Estimated by a model fitted to DFT

According to ML-estimated r2SCAN+rVV10, I4/mmm NbPd3(112) on Pm-3m HfRu(100) has a work of separation of 4.28 J/m².
At the ML-estimated r2SCAN+rVV10 level, P4/nmm ThOS(001) on P-62m SrP(10-10) shows a work of separation of 0.87 J/m².
At the ML-estimated r2SCAN+rVV10 level, the P-31m CdAs₂O₆(10-11)/Pna2₁ MgSiN₂(120) interface shows a work of separation of 1.89 J/m².
According to ML-estimated r2SCAN+rVV10, the Fd-3m HfMo₂(111)/C2/c ZnSiO₃(100) interface (remark: this method failed a lab check: work of separation) has a work of separation of 3.55 J/m².
According to ML-estimated r2SCAN+rVV10, the Pnma CoB(210)/F-43m ZnS(100) interface (remark: this method failed a lab check: work of separation) has a work of separation of 1.34 J/m².
At the ML-estimated r2SCAN+rVV10 level, the R-3m CsICl₂(01-12)/P4₂/mnm TiO₂(101) interface shows a work of separation of 0.35 J/m².
According to ML-estimated r2SCAN+rVV10, the P6₃/mmc Ti₂GaC(10-10)/P6₂22 CrSi₂(10-10) interface (remark: this method failed a lab check: work of separation) has a work of separation of 3.77 J/m².
According to ML-estimated r2SCAN+rVV10, Ba(110) on A-type sesquioxide-structured La₂O₃(0001) (remark: this method failed a lab check: a work of adhesion's change between two substrates) has a work of separation of 0.77 J/m².
At the ML-estimated r2SCAN+rVV10 level, the I4/mmm ZrAl₃(001)/Pm-3m SrTl(110) interface shows a work of separation of 1.68 J/m².
At the ML-estimated r2SCAN+rVV10 level, the Fm-3m Co₂FeSi(100)/Fd-3m Si(111) interface (remark: this method failed a lab check: work of separation) shows a work of separation of 3.4 J/m².
At the ML-estimated r2SCAN+rVV10 level, Pm-3m SrMg(100) on Fd-3m MgCu2(111) shows a work of separation of 2.39 J/m².
At the ML-estimated r2SCAN+rVV10 level, Fm-3m Yb(111) on P63/mmc Ru(0001) shows a work of separation of 3.27 J/m².
At the ML-estimated r2SCAN+rVV10 level, the P2₁3 CoSi(100)/Pm-3m MgPd(100) interface shows a work of separation of 3.47 J/m².
According to ML-estimated r2SCAN+rVV10, the R-3m B₁₃C₂(01-12)/Fm-3m Ir(100) interface has a work of separation of 5.59 J/m².
At the ML-estimated r2SCAN+rVV10 level, the Fm-3m Au(100)/Pm-3m TmIn₃(100) interface shows a work of separation of 2.58 J/m².
According to ML-estimated r2SCAN+rVV10, the I4/mmm In(001)/P-3m1 Nd₂O₂Se(01-11) interface (remark: this method failed a lab check: work of separation) has a work of separation of 0.53 J/m².
At the ML-estimated r2SCAN+rVV10 level, the Pm-3m ScRh₃(100)/Pnma SrNbO₃(101) interface shows a work of separation of 3.44 J/m².
According to ML-estimated r2SCAN+rVV10, the Im-3m V(100)/Fm-3m TbN(100) interface (remark: this method failed a lab check: work of separation) has a work of separation of 2.9 J/m².
According to ML-estimated r2SCAN+rVV10, the Pnma SrNbO₃(100)/Cmc2₁ Sr₂Nb₂O₇(010) interface (remark: this method failed a lab check: work of separation) has a work of separation of 2.74 J/m².
At the ML-estimated r2SCAN+rVV10 level, Cr(110) on orthorhombic perovskite-structured NaTaO₃(120) (remark: this method failed a lab check: a work of adhesion's change between two substrates) shows a work of separation of 1.49 J/m².
According to ML-estimated r2SCAN+rVV10, the Pm-3m LuPd(100)/Fm-3m LaSe(100) interface has a work of separation of 1.53 J/m².
According to ML-estimated r2SCAN+rVV10, the P4₂/mnm IrO₂(101)/Fd-3m Ge(111) interface (remark: this method failed a lab check: work of separation) has a work of separation of 2.09 J/m².
According to ML-estimated r2SCAN+rVV10, the P-3m1 Co₂AlSi₂(01-11)/Cmce BaB₂Se₆(001) interface (remark: this method failed a lab check: work of separation) has a work of separation of 0.74 J/m².
At the ML-estimated r2SCAN+rVV10 level, Fm-3m GeTe(110) on I-4 ZnIn2Te4(001) shows a work of separation of 0.42 J/m².